These calculated values have been blurred a little, so none is exact

Formula, Space group, System, Theory, Remark, Result
polar orthorhombic HfO2, Pca21, Al in place of one Hf atom paired with a Sr_Hf substitution, approximate HSE06, the host may rearrange around Al_Hf–Sr_Hf(+3); the host may rearrange around Al_Hf(+1); the host may rearrange around Sr_Hf(+2), stabilization energy of the pair in Al_Hf(+1) + Sr_Hf(+2) → Al_Hf–Sr_Hf(+3) 0.65 eV
HfZrO4, Pc, "first-neighbour pair formed by the C-on-O substitution and C occupying one O site, an ordered alloy", approximate HSE06, a level of C_O–C_O may be missing, binding energy of the neutral pair 4.63 eV